Learned estimates of DFT results for known or invented materials:

[ML-r²SCAN] AuGa3 (space group I4/mmm): sunlight absorbed by an opaque piece = 20.3 %
[ML-r²SCAN] ZrNi2Zn (space group Fm-3m): sunlight absorbed by an opaque piece = 42.2 %
[ML-r²SCAN] LaPtCu4 (space group F-43m): sunlight absorbed by an opaque piece = 40.6 %
[ML-r²SCAN] CaCu4Bi6 (space group P-6m2): sunlight absorbed by an opaque piece = 30.4 %
[ML-r²SCAN] Ti5NiIr4 (space group P4/mmm): sunlight absorbed by an opaque piece = 42.9 %
[ML-r²SCAN+rVV10] NiAgZnBi2 (space group R3m): sunlight absorbed by an opaque piece = 36.2 %
[ML-r²SCAN] Ba2SrSi3Ag (space group Imm2): sunlight absorbed by an opaque piece = 60.0 %
[ML-r²SCAN] CaAl4Si12 (space group Im-3): sunlight absorbed by an opaque piece = 46.9 %
[ML-r²SCAN] FeCo4Ga5 (space group R-3m): sunlight absorbed by an opaque piece = 46.5 %
[ML-r²SCAN] NbCoZnAs2 (space group I-4m2): sunlight absorbed by an opaque piece = 48.7 %
[ML-r²SCAN] ZnBiSb (space group C2/m): sunlight absorbed by an opaque piece = 34.2 %
[ML-r²SCAN] Ti3Zr2Sb3 (space group P6_3/mcm): sunlight absorbed by an opaque piece = 46.6 %
[ML-r²SCAN] CaNb (space group Pnma): sunlight absorbed by an opaque piece = 42.2 %
[ML-r²SCAN] YMg2Ag2Sn2 (space group R-3m): sunlight absorbed by an opaque piece = 48.0 %
[ML-r²SCAN] Zr17Sc3TiN22 (space group Amm2): sunlight absorbed by an opaque piece = 33.7 %
[ML-r²SCAN] AlCd3W3Au (space group P213): sunlight absorbed by an opaque piece = 41.9 %